Estimated by a model fitted to DFT

fcc Rh, diffusion of Rh-site Nb via Rh vacancies by surrogate r2SCAN → migration barrier 1.82 eV
SnO2 (P42/mnm), Re migration by the interstitial mechanism, rutile, charge +3 by ML-r2SCAN → migration barrier 1.59 eV
C (Fd-3m), Co migration by the interstitial mechanism, diamond-cubic, charge +2 by ML-estimated r2SCAN → migration barrier 1.09 eV
rhombohedral YOF, Pt hopping between interstitial positions, +2 charge state by ML-predicted HSE06 → migration barrier 2.07 eV
zinc blende CdTe, Zr hopping between interstitial positions, +1 charge state by surrogate r2SCAN → migration barrier 1.22 eV
SiC (P63mc), Co migration by the interstitial mechanism, 4H, charge +2 by ML-predicted HSE06 → migration barrier 2.4 eV
wurtzite ZnO, Ag hopping between interstitial positions, +2 charge state by ML-r2SCAN → migration barrier 0.53 eV
BN (P63/mmc), Cl migration by the vacancy mechanism, hexagonal, on N's site, paired with a vacancy of N, charge +1 by surrogate HSE06 → migration barrier 6.1 eV
fluorite-type CaF2, Ta hopping between interstitial positions, +5 charge state by surrogate r2SCAN → migration barrier 2.82 eV
anatase TiO2, Mn hopping between interstitial positions, +2 charge state by surrogate r2SCAN → migration barrier 0.76 eV
zircon-type HfSiO4, Co hopping between interstitial positions, +3 charge state by surrogate r2SCAN → migration barrier 1.04 eV
polar orthorhombic HfO2, As hopping between interstitial positions, +3 charge state by ML-r2SCAN → migration barrier 2.17 eV
zinc blende InP, W hopping between interstitial positions, +6 charge state by ML-predicted HSE06 → migration barrier 2.71 eV
zircon-type ZrSiO4, Be hopping between interstitial positions, +2 charge state by estimated r2SCAN → migration barrier 0.37 eV
monoclinic ZrO2, Si hopping between interstitial positions, +2 charge state by ML-estimated HSE06 → migration barrier 2.63 eV
θ-Al2O3, As hopping between interstitial positions, +5 charge state by surrogate r2SCAN → migration barrier 2.18 eV
β-Si3N4, diffusion of N-site Te via N vacancies, neutral by estimated HSE06 → migration barrier 5.24 eV
bixbyite In2O3, W hopping between interstitial positions, +3 charge state by estimated HSE06 → migration barrier 1.88 eV
zinc blende GaAs, Co hopping between interstitial positions, +3 charge state by ML-estimated r2SCAN → migration barrier 1.09 eV
TaN (P-6m2), Mo migration by the vacancy mechanism, WC-type, on N's site, paired with a vacancy of N by estimated r2SCAN → migration barrier 4.93 eV
zinc blende ZnS, diffusion of Zn-site Mo via Zn vacancies, +2 charge state by ML-predicted HSE06 → migration barrier 2 eV
orthorhombic Si2N2O, Mn hopping between interstitial positions, neutral by ML-estimated r2SCAN → migration barrier 0.46 eV
zinc blende ZnSe, Fe hopping between interstitial positions, neutral by ML-predicted HSE06 → migration barrier 0.54 eV
wurtzite BeO, Fe hopping between interstitial positions, +2 charge state by surrogate HSE06 → migration barrier 1.33 eV